Estimates, from a fitted model

For each compound: ML-estimated incompressibility [gigapascals]; ML-estimated coefficient of linear thermal expansion [10⁻⁶ K⁻¹]; ML-estimated formation enthalpy [eV/atom]; ML-estimated melting point [K]
Mn₂.₃₈Sn₁.₆₂ (P6₃/mmc, hexagonal) | 61 17.5 -0.09 1200
Sm₂MoC₂ | 133 8.2 -0.43 2100
MnS₂O₄ | 40.5 13.4 -1.53 850
La6Mn3I5 | 33.0 16.6 -1.01 1300
CuSe₀.₉₅O₀.₀₅ | 55 14.3 -0.19 990
LaEu₂Mg₁₀ | 33.3 20.0 -0.13 940
Eu₁₀Ga₆Pb | 32.0 22.1 -0.56 1100
Sb₃Ir₇ | 219 7.7 -0.10 1800